Estimated by a model fitted to DFT

When H_i in the +1 charge state in rhombohedral LaAlO3 is calculated with ML-predicted r2SCAN, the migration barrier is 0.5 eV. When the Ni interstitial, q = +2 in C (diamond-cubic) is calculated with ML-r2SCAN, the migration barrier is 1.11 eV. When C on O moving with a neighbouring V_O with charge -2 in monoclinic ZrO2 is calculated with ML-predicted r2SCAN, the migration enthalpy is 2.98 eV. We ran ML-predicted r2SCAN on the K_C-V_C pair with charge +1 in SiC (3C) and found that its energy barrier for diffusion (excluding formation) is 4.88 eV. We ran estimated r2SCAN on P_O with a neighbouring V_O with charge +1 in anatase TiO2 and found that its migration barrier is 2.04 eV. We ran surrogate r2SCAN on the +3 state of Lu atom at an interstitial site in InP (F-43m) (zinc-blende) and found that its hopping barrier for long-range diffusion is 1.57 eV. When Sn(Zn) diffusing via V(Zn) in charge state 0 in ZnSe (zinc-blende) is calculated with ML-estimated HSE06, the hopping barrier for long-range diffusion is 1.68 eV. When N migration by the vacancy mechanism in In2O3 (Ia-3) (bixbyite, on O's site, paired with a vacancy of O, charge +3) is calculated with ML-estimated r2SCAN, the hopping barrier for long-range diffusion is 1.37 eV.